# Properties predicted by machine learning for real and hypothetical materials (not calculations)

ML-r2SCAN+rVV10 gives Pm-3n Nb3Sn(110) on Im-3m K(111) a contact potential across the interface of 1.73 eV.
ML-r2SCAN+rVV10 gives cubic RhSi(100) deposited on cubic ScPt(111) a contact potential across the interface of 0.80 eV.
ML-r2SCAN+rVV10 gives cubic LaBi(100) deposited on W(100) (Im-3m) a contact potential across the interface of -0.59 eV.
ML-r2SCAN+rVV10 predicts that Fm-3m ScAs(100) on Pm-3m LuMg(110), fit 2 has a contact potential across the interface of 0.42 eV.
ML-r2SCAN+rVV10 gives hexagonal NbN(10-11) deposited on orthorhombic AuSn4(001) a contact potential across the interface of -0.62 eV.
ML-r2SCAN+rVV10 gives cubic NiSi2(110) deposited on cubic NiAl(111) a contact potential across the interface of 0.22 eV.
ML-r2SCAN+rVV10 gives I41/amd Sn(110) on P6/mmm MgB2(10-11) a contact potential across the interface of 0.94 eV.
ML-r2SCAN+rVV10 predicts that Pm-3m PrCd(110) on P4/nmm HfSiS(001) has a contact potential across the interface of -1.33 eV.
ML-r2SCAN+rVV10 predicts that hexagonal LaCu2(0001) deposited on HfY3(001) (I4/mmm) has a contact potential across the interface of 1.31 eV.
ML-r2SCAN+rVV10 predicts that orthorhombic PtGe(011) deposited on cubic CuS2(100) has a contact potential across the interface of -0.46 eV.
ML-r2SCAN+rVV10 gives orthorhombic Pd3Te2(010) deposited on tetragonal Fe2B(101) a contact potential across the interface of 0.66 eV.
ML-r2SCAN+rVV10 predicts that cubic Mo3Al2C(100) deposited on cubic Pt(111) has a contact potential across the interface of -1.61 eV.
ML-r2SCAN+rVV10 gives tetragonal CuAu(101) deposited on cubic YZn(100), coincidence cell 3 a contact potential across the interface of 1.44 eV.
ML-r2SCAN+rVV10 predicts that cubic YH2(111) deposited on cubic Cu(100) has a contact potential across the interface of -1.74 eV.
ML-r2SCAN+rVV10 predicts that rhombohedral Sb(0001) deposited on hexagonal Pt2B(0001), coincidence cell 3 has a contact potential across the interface of -1.24 eV.
ML-r2SCAN+rVV10 predicts that orthorhombic Ti2Se(010) deposited on hexagonal MoN(10-11) has a contact potential across the interface of -0.13 eV.